Estimates for ideal, clean interfaces

Formula & Method & Remark & Work of separation [J/m²] \\
\hline
HgIn(01-12) on Ta2N(10-10) & estimated r2SCAN+rVV10 & - & 2.2 \\
Im-3m W(110) on Fm-3m YP(100) & estimated r2SCAN+rVV10 & - & 2.64 \\
Mo3Si(100) on V(100) & estimated r2SCAN+rVV10 & - & 5.09 \\
Be(10-11) on ScAl3(110) & estimated r2SCAN+rVV10 & - & 2.66 \\
CuAu(101) on SrSnO3(001) (orthorhombic perovskite structure) & estimated r2SCAN+rVV10 & this method failed a lab check: a work of adhesion's change between two substrates & 1.26 \\
TaSi2(0001) on Sr3Sn2O7(100) & estimated r2SCAN+rVV10 & this method failed a lab check: work of separation & 1.62 \\
Cu(110) on MnIr(112) & estimated r2SCAN+rVV10 & - & 3.56 \\
Ti5Te4(110) on ZnTe(110) & estimated r2SCAN+rVV10 & this method failed a lab check: work of separation & 0.29 \\
I4/mcm Hf2Si(101) on P6/mmm YSi2(10-10) & estimated r2SCAN+rVV10 & - & 3.3 \\
Ru7B3(11-20) on Cu(111) & estimated r2SCAN+rVV10 & - & 3.8 \\
Pm-3m SrZrO3(110) on Pa-3 PtAs2(100) & estimated r2SCAN+rVV10 & - & 1.02 \\
ZrSiSe(001) on fcc Co(110) & estimated r2SCAN+rVV10 & - & 1.53 \\
Cu2GeTe3(101) on Pd(111) & estimated r2SCAN+rVV10 & - & 2.26 \\
CoSi2(110) on c-BN(110) & estimated r2SCAN+rVV10 & this method failed a lab check: work of separation & 1.39 \\
Ta3Al2C(100) on In(001) & estimated r2SCAN+rVV10 & - & 2.49 \\
Pb(111) on TiSb2(101) & estimated r2SCAN+rVV10 & - & 1.04 \\
CoPt(001) on MgTe2(100) & estimated r2SCAN+rVV10 & this method failed a lab check: work of separation & 2.18 \\
Ir(111) on CaAgP(10-10) & estimated r2SCAN+rVV10 & this method failed a lab check: work of separation & 3.27 \\
Nb2B3(010) on PbClF(001) & estimated r2SCAN+rVV10 & this method failed a lab check: work of separation & 1.19 \\
ErMg(110) on Mg2Sn(111) & estimated r2SCAN+rVV10 & this method failed a lab check: work of separation & 1.42 \\
TiRu(100) on Mg2SiO4(100) & estimated r2SCAN+rVV10 & this method failed a lab check: work of separation & 1.55 \\
Ti5Si3(0001) on PbTi3O7(001) & estimated r2SCAN+rVV10 & this method failed a lab check: work of separation & 2.63 \\
Ni3Si(111) on Ag(100) & estimated r2SCAN+rVV10 & - & 2.64 \\
Ag(100) on fcc Co(100) & estimated r2SCAN+rVV10 & - & 2.91 \\